ML-r2SCAN meta-GGA gives InTaIr2Al (space group I-4m2) an ε2^inter(1.5 eV) of 13.8.